Surrogate-model predictions

When P63/mmc Ti2InN(0001) on Pm-3m Fe4N(110) is calculated with ML-estimated r2SCAN+rVV10, the work per unit area to separate the interface into two free surfaces is 4.73 J/m2.
We ran ML-estimated r2SCAN+rVV10 on a film of Ni(001) on C-terminated WC(0001) (remark: this method has passed no lab check, and failed one on pairs that react) and found that its reversible work per unit area to separate the interface into two free surfaces is 6.43 J/m2.
We ran ML-estimated r2SCAN+rVV10 on tetragonal BaSrTi2O6(100) [perovskite (110)] on a perovskite LaRhO3(001) substrate and found that its work per unit area to separate the interface into two free surfaces is 2.03 J/m2.
When Pm-3m NdB6(111) on Fm-3m NdSe(100) is calculated with ML-estimated r2SCAN+rVV10, the work per unit area to separate the interface into two free surfaces is 1.3 J/m2.